Estimates for ideal, clean interfaces

Calculations on ScAl3(110) [Pm-3m] on a MgI2(0001) [P-3m1] substrate with surrogate r²SCAN+rVV10 (remark: this method failed a lab check: work of separation) yield a separation work of 0.28 J m⁻².
With surrogate r²SCAN+rVV10, we obtain for Ti2InN(0001) [P6_3/mmc] on an ErAs(100) [Fm-3m] substrate a separation work of 2.63 J m⁻².
With surrogate r²SCAN+rVV10, we obtain for AuZn(100) [Pm-3m] on a HfGe2(021) [Cmcm] substrate a separation work of 2.03 J m⁻².
With surrogate r²SCAN+rVV10, we obtain for Fm-3m Pt(111) on Pm-3m HfIr3(110) a separation work of 4.76 J m⁻².
Calculations on YGa2(0001) [P6/mmm] on a BaTiO3(110) [P4mm] substrate with surrogate r²SCAN+rVV10 (remark: this method failed a lab check: work of separation) yield a separation work of 2.05 J m⁻².
With surrogate r²SCAN+rVV10, we obtain for FeNi3(110) [Pm-3m] on a Pt2Ge(10-11) [P-62m] substrate a separation work of 3.57 J m⁻².
With surrogate r²SCAN+rVV10, we obtain for Fe(110) [Im-3m] on a BaSnO3(110) [Pm-3m] substrate (remark: this method failed a lab check: work of separation) a separation work of 2.63 J m⁻².
Calculations on Sn(100) [I4_1/amd] on an InGaSb2(100) [P-4m2] [zincblende (110)] substrate with surrogate r²SCAN+rVV10 (remark: this method failed a lab check: work of separation) yield a separation work of 0.78 J m⁻².
Calculations on Pd(110) [Fm-3m] on a Ti2AlN(10-10) [P6_3/mmc] substrate with surrogate r²SCAN+rVV10 yield a separation work of 3.66 J m⁻².
Calculations on Pm-3m CuAu3(110) on P213 RuSi(100) with surrogate r²SCAN+rVV10 (remark: this method failed a lab check: work of separation) yield a separation work of 2.84 J m⁻².
Calculations on Ta(110) on NiGe(111) (MnP structure) with surrogate r²SCAN+rVV10 (remark: this method has passed no lab check, and failed one on pairs that react) yield an ideal work of separation (W_sep) of 4.01 J m⁻².
Calculations on IrSi(011) [Pnma] on a RuO2(101) [P4_2/mnm] substrate with surrogate r²SCAN+rVV10 yield a separation work of 2.19 J m⁻².